# Neural-network predictions for materials that may not exist (not simulated directly)

Compound & Functional & Interface energy [J/m²] \\
\hline
ZrOs2 on Ge(110) & ML-DFT (r2SCAN) & 0.53 \\
HfPt3 on top of GaSb (001) & ML-DFT (r2SCAN) & 0.89 \\
Li on top of ZnSe (110) & ML-DFT (r2SCAN) & -4.33 \\
TiNi3 on top of c-BN (110) & ML-DFT (r2SCAN) & 3.64 \\
Ni4B3 on top of GaN (0001) & ML-DFT (r2SCAN) & 1.76 \\
RhSb on top of ZnSe (001) & ML-DFT (r2SCAN) & 1.09 \\
Hf5Si3 on Si(111), with segregated H & ML-DFT (r2SCAN) & 0.88 \\
CaAl2 on 3C-SiC(001) & ML-DFT (r2SCAN) & 1.83 \\
NbTe2 on top of BAs (001) & ML-DFT (r2SCAN) & 0.84 \\
TaGe2 on top of AlSb (001) & ML-DFT (r2SCAN) & 1.27 \\
Ni2Ge on top of AlGaN2 (10-10) & ML-DFT (r2SCAN) & 1.93 \\
Rh2Ge on top of Ga2AsP (110) & ML-DFT (r2SCAN) & 0.53 \\
LaPd5 on top of AlP (110) & ML-DFT (r2SCAN) & 0.06 \\
VB2 on top of Si (111), with H segregated at the interface & ML-DFT (r2SCAN) & 1.51 \\
TaB2 on top of c-BN (110) & ML-DFT (r2SCAN) & 3.74 \\
NbZn3 on top of InGaAs2 (001) & ML-DFT (r2SCAN) & 0.83 \\
Ni2Ge on top of GaN (0001) & ML-DFT (r2SCAN) & 1.69 \\
ScPd on BAs(001) & ML-DFT (r2SCAN) & 0.14 \\
Os on AlGaSb2(110) & ML-DFT (r2SCAN) & 1.44 \\
LaGe on AlSb(001) & ML-DFT (r2SCAN) & -0.19 \\
Y5Si3 on top of diamond (111) & ML-DFT (r2SCAN) & 2.92 \\
Yb3Ge5 on GaP(001) & ML-DFT (r2SCAN) & 0.13 \\
FeGe on top of GaN (000-1) & ML-DFT (r2SCAN) & 1.96 \\
Mg2Y on top of InAs (001) & ML-DFT (r2SCAN) & -1.28 \\